| formula | space group | theory | remark | top zone-centre optical mode [cm^-1] |
|---|---|---|---|---|
| cubic YKNa2F6 | Fm-3m | ML-r2SCAN | without LO-TO splitting | 488 |